Properties predicted by machine learning for known or invented materials (not first-principles results)

Compound, Space group, Case, Method, Surface energy σ [J/m^2]
Ta2Nb2C3, R-3m, (11-23) surface, ML-r2SCAN, 2.08
SrAg5Ge2, Immm, (001) surface, ML-r2SCAN, 0.82
La13Zr5Te9Au3, Amm2, (011)-oriented surface, ML-r2SCAN, 0.83
K3Mg2MnF9, P-3m1, (0001)-oriented surface, ML-r2SCAN+U, 0.66
WOsB4, P-6m2, (10-10)-oriented surface, ML-r2SCAN, 3.03
Rb2AgBi, Cmcm, (001)-oriented surface, ML-r2SCAN+rVV10, 0.34
Dy2Si2O7, P-1, (-111) surface, ML-r2SCAN, 1.05
Zr3P, P42/n, (110)-oriented surface, ML-r2SCAN, 1.81